ML estimates for materials that may not exist (not first-principles results)

We ran ML-r2SCAN on monoclinic Nb₃O₆N (Cm) and found that its modulus of rigidity is 68 GPa.

We ran ML-r2SCAN on cubic SrNi₄As₁₂ (Im3̄) and found that its bare plasma frequency ωpl is 3.3 eV.